Estimates for ideal, clean interfaces

TaIr3(111) with a Zr2InN(0001) overlayer by surrogate r²SCAN+rVV10 → work of separation 5.34 J/m²